Machine-learning estimates, not calculations

When the nearest-neighbour configuration of one Be atom in place of a host Al atom and N at an interstitial site in 2H-AlN is calculated with estimated HSE06, the binding energy of the +1 complex is 2.02 eV.
We ran surrogate HSE06 on the 1NN complex of Ni occupying one Hf site with a vacancy left by a missing Hf atom in monoclinic HfO2 [P21/c] and found that its energy lowering upon pairing, Ni_Hf(-2) + v_Hf(0) → Ni_Hf–v_Hf(-2) is 0.91 eV.
We ran ML-HSE06 on Cl at an interstitial site with substitutional Si on the W site as its nearest neighbour in 2H-WSe2 [P63/mmc] and found that its binding energy (positive if they attract) (between neutral defects) is 1.69 eV.
We ran surrogate HSE06 on Ga on Ti's site next to Mn on Ti's site in rutile TiO2 (remark: shallow levels aren't counted) and found that its E(0/-1) − E_VBM is 0.88 eV.